Estimated by a model fitted to DFT

At the surrogate r²SCAN+rVV10 level, P63/mmc Mg(10-11) on Pnma SrV2O6(001) (remark: this method failed a lab check: work of separation) shows a separation work of 1.59 J m⁻².
According to surrogate r²SCAN+rVV10, a cubic ZnAl2O4(100)/cubic NaBr(100) stack has a separation work of 0.89 J m⁻².
At the surrogate r²SCAN+rVV10 level, a hexagonal Ti(10-10)/cubic RuAl(110) stack shows a separation work of 4.56 J m⁻².
According to surrogate r²SCAN+rVV10, the Nb-terminated NbB2(0001) (aluminium diboride type)/Rh(001) interface (remark: this method has passed no lab check, and failed one on pairs that react) has an ideal work of separation (W_sep) of 6.66 J m⁻².